At the ML-r2SCAN+rVV10 level, BaAu2Sb2 (001) [P21/m] shows a tensile surface stress τ averaged over in-plane directions of 0.86 N/m. According to ML-r2SCAN meta-GGA, CaMo6S8 (10-11) [R-3] has a tensile surface stress τ averaged over in-plane directions of -0.17 N/m. At the ML-r2SCAN meta-GGA level, FeIr2F9 (01-12) [P321] shows a tensile surface stress τ averaged over in-plane directions of 0.34 N/m. At the ML-r2SCAN meta-GGA level, half-Heusler ZrNiPb (100) shows a tensile surface stress τ averaged over in-plane directions of 0.89 N/m. At the ML-r2SCAN meta-GGA level, NbAl2AgO5 (101) [P-1] shows a tensile surface stress τ averaged over in-plane directions of 0.94 N/m. According to ML-r2SCAN meta-GGA, Hg3P (101) [I-42m] has a tensile surface stress τ averaged over in-plane directions of 0.32 N/m. At the ML-r2SCAN meta-GGA level, HfSi6 (001) [Pmma] shows a tensile surface stress τ averaged over in-plane directions of 0.89 N/m. According to ML-r2SCAN+rVV10, Tb2In2AgSb7Au5 (100) [P2/c] has a tensile surface stress τ averaged over in-plane directions of 0.86 N/m. According to ML-r2SCAN meta-GGA, CsSnBi (011) [Imm2] has a tensile surface stress τ averaged over in-plane directions of 0.16 N/m. According to ML-r2SCAN meta-GGA, Ba3SrNb2O9 (0001) [P63/m] has a tensile surface stress τ averaged over in-plane directions of 0.18 N/m. At the ML-r2SCAN meta-GGA level, FeNb4S8 (30-31) [P63/mmc] shows a tensile surface stress τ averaged over in-plane directions of 0.33 N/m. According to ML-r2SCAN meta-GGA, RhGa (110) [P213] has a tensile surface stress τ averaged over in-plane directions of 2.88 N/m. At the ML-r2SCAN meta-GGA level, SrCaLa2Ru8 (112) [P4/mmm] shows a tensile surface stress τ averaged over in-plane directions of 1.34 N/m. According to ML-r2SCAN+rVV10, the (001) surface of Sn2AsTe4 [C2/m] has a tensile surface stress τ averaged over in-plane directions of 0.22 N/m. According to ML-r2SCAN meta-GGA, Nd2Fe5Sn (130) [Cmcm] has a tensile surface stress τ averaged over in-plane directions of 0.99 N/m. According to ML-r2SCAN meta-GGA, the (110) surface of Ni2GaO4 [Fd-3m] has a tensile surface stress τ averaged over in-plane directions of -0.22 N/m. According to ML-r2SCAN meta-GGA, HoScPd (101) [Pnma] has a tensile surface stress τ averaged over in-plane directions of 1.02 N/m. At the ML-r2SCAN meta-GGA level, CuCo (100) [Pm-3m] shows a tensile surface stress τ averaged over in-plane directions of 2.02 N/m. According to ML-r2SCAN meta-GGA, Zr2Ta2VMo5 (001) [P4/mmm] has a tensile surface stress τ averaged over in-plane directions of 1.87 N/m. At the ML-r2SCAN meta-GGA level, ScGeZn (010) [Cmcm] shows a tensile surface stress τ averaged over in-plane directions of 1.03 N/m. At the ML-r2SCAN meta-GGA level, Zn4Pt (001) [I4/m] shows a tensile surface stress τ averaged over in-plane directions of 1.58 N/m. At the ML-r2SCAN meta-GGA level, NiSi3 (100) [P42/mnm] shows a tensile surface stress τ averaged over in-plane directions of 1.26 N/m. At the ML-r2SCAN meta-GGA level, the (203) surface of Nd3GaO7 [P-1] shows a tensile surface stress τ averaged over in-plane directions of 1.06 N/m. According to ML-r2SCAN meta-GGA, the (010) surface of AlAsO4 [Cmcm] has a tensile surface stress τ averaged over in-plane directions of -0.31 N/m.